Surrogate-model predictions

With ML-r²SCAN+rVV10, we obtain for an orthorhombic Ca<sub>3</sub>SiO(100)/cubic BP(110) stack a work of separation W<sub>sep</sub> of 1.35 J m⁻². Calculations on a fcc Pt(110)/α-Ta(100) stack with ML-r²SCAN+rVV10 yield a work of separation W<sub>sep</sub> of 6.36 J m⁻². With ML-r²SCAN+rVV10, we obtain for Pm-3m MgAu(100) on Pm-3m Ca3PN(110) (remark: this method failed a lab check: work of separation) a work of separation W<sub>sep</sub> of 1.22 J m⁻². Calculations on a cubic ScSe(100)/orthorhombic perovskite SrRuO<sub>3</sub>(010) stack with ML-r²SCAN+rVV10 yield a work of separation W<sub>sep</sub> of 4.35 J m⁻². With ML-r²SCAN+rVV10, we obtain for a β-Mo<sub>2</sub>N(001)/bcc Na(110) stack a work of separation W<sub>sep</sub> of 1.21 J m⁻². Calculations on a cubic SrHg(110)/FeB-type ZrGe(110) stack with ML-r²SCAN+rVV10 yield a work of separation W<sub>sep</sub> of 1.58 J m⁻². Calculations on TaN-ended TaN(0001) (ε-TaN structure) with a Cd(0001) overlayer with ML-r²SCAN+rVV10 (remark: this method has passed no lab check, and failed one on pairs that react) yield a work of separation W<sub>sep</sub> of 1.23 J m⁻². Calculations on P63/mmc Tm(10-10) on Pbcn Rh2O3(010) with ML-r²SCAN+rVV10 (remark: this method failed a lab check: work of separation) yield a work of separation W<sub>sep</sub> of 5.66 J m⁻². With ML-r²SCAN+rVV10, we obtain for an orthorhombic AuSn<sub>4</sub>(010)/cubic YZn(100) stack a work of separation W<sub>sep</sub> of 2.45 J m⁻². With ML-r²SCAN+rVV10, we obtain for Fm-3m Ni(110) on C2/c BiVO4(110) (remark: this method failed a lab check: work of separation) a work of separation W<sub>sep</sub> of 1.43 J m⁻². Calculations on SrSnO<sub>3</sub>(001) (orthorhombic perovskite structure) with an Ir(111) overlayer with ML-r²SCAN+rVV10 (remark: this method failed a lab check: a work of adhesion's change between two substrates) yield a work of separation W<sub>sep</sub> of 1.86 J m⁻². With ML-r²SCAN+rVV10, we obtain for a trigonal AlPO<sub>4</sub>(0001)/trigonal MgCl<sub>2</sub>(0001) stack a work of separation W<sub>sep</sub> of 0.18 J m⁻².